Neural-network predictions for real and hypothetical materials (not simulated directly)

Within ML-r2SCAN+rVV10, YbLu2Se4 in P2/m is found to have a plasma energy ħω_p of 0.9 eV.
Y2Ni2In3 in C2 was studied in ML-DFT-r2SCAN, where its plasma energy ħω_p equals 3.3 eV.
Y2TiGe2 in P4/mbm was studied in ML-DFT-r2SCAN, where its plasma energy ħω_p equals 1.5 eV.
NbCuPd4 in Cmmm was studied in ML-DFT-r2SCAN, where its plasma energy ħω_p equals 4.1 eV.
HfScTaTiC4 in P2/m was studied in ML-DFT-r2SCAN, where its plasma energy ħω_p equals 3.6 eV.
Zr3Ga2Cu4 in C2/m was studied in ML-DFT-r2SCAN, where its plasma energy ħω_p equals 3.7 eV.
La3Zn8AsPd8Au5 in P1 was studied in ML-DFT-r2SCAN, where its plasma energy ħω_p equals 3.4 eV.
Within ML-DFT-r2SCAN, ZrV2Fe9 in R-3m is found to have a plasma energy ħω_p of 2.9 eV.
La2Zn3B4RuW4 in C2/m was studied in ML-DFT-r2SCAN, where its plasma energy ħω_p equals 2.6 eV.
La6Ga10Co5Ag3 in I4/mmm was studied in ML-DFT-r2SCAN, where its plasma energy ħω_p equals 2.0 eV.
Within ML-DFT-r2SCAN, Ba3Zn2Ge4 in C2/m is found to have a plasma energy ħω_p of 2.1 eV.
Al3Cu4Ge2 in P-62m was studied in ML-DFT-r2SCAN, where its plasma energy ħω_p equals 5.8 eV.
La8Ni24Sn7B8Te in Cmcm was studied in ML-DFT-r2SCAN, where its plasma energy ħω_p equals 2.0 eV.
Within ML-DFT-r2SCAN, Ca2Ni16Zn in R3m is found to have a plasma energy ħω_p of 3.2 eV.
Y3Se2 in R-3m was studied in ML-r2SCAN+rVV10, where its plasma energy ħω_p equals 2.4 eV.
Within ML-DFT-r2SCAN, ordered Ni3Sn0.25Ge0.75 in P-62m is found to have a plasma energy ħω_p of 2.7 eV.
Within ML-DFT-r2SCAN, ordered Zr3.75Ti1.25Ru4W in P4/mmm is found to have a plasma energy ħω_p of 3.7 eV.
Within ML-DFT-r2SCAN, La2IrPd3Al4 in P-4m2 is found to have a plasma energy ħω_p of 4.0 eV.
Y2InNi3Pt18 in C2/m was studied in ML-DFT-r2SCAN, where its plasma energy ħω_p equals 3.2 eV.
Within ML-r2SCAN+rVV10, AgCaTe4 in P2/m is found to have a plasma energy ħω_p of 3.7 eV.
IrAuNi in P2/m was studied in ML-DFT-r2SCAN, where its plasma energy ħω_p equals 5.2 eV.
Within ML-DFT-r2SCAN, LaH2 in Fm-3m is found to have a plasma energy ħω_p of 4.1 eV.
Al8NiSn6Au12 in P-3m1 was studied in ML-DFT-r2SCAN, where its plasma energy ħω_p equals 5.7 eV.
Within ML-DFT-r2SCAN, La3Ga8FePt7 in Pm is found to have a plasma energy ħω_p of 2.8 eV.
Within ML-DFT-r2SCAN, Hf2V6CoP5 in P4/mmm is found to have a plasma energy ħω_p of 2.6 eV.
Within ML-DFT-r2SCAN, Ru5Ge7 in Cm is found to have a plasma energy ħω_p of 1.1 eV.
Ca16Zr3Sc3Al2Pd7 in P31m was studied in ML-DFT-r2SCAN, where its plasma energy ħω_p equals 1.6 eV.
Within ML-DFT-r2SCAN, Sc5Si2Sn3Pd15 in P4/mmm is found to have a plasma energy ħω_p of 3.2 eV.
Within ML-DFT-r2SCAN, PdAu4Al in Amm2 is found to have a plasma energy ħω_p of 6.5 eV.
Y4Hf2Fe4Si7S4 in Cm was studied in ML-DFT-r2SCAN, where its plasma energy ħω_p equals 1.6 eV.
Within ML-r2SCAN+rVV10, NH4Po2·NH3 in P1 is found to have a plasma energy ħω_p of 2.9 eV.
Within ML-DFT-r2SCAN, dinickel germanide (Ni2Ge) in P21/m is found to have a plasma energy ħω_p of 4.0 eV.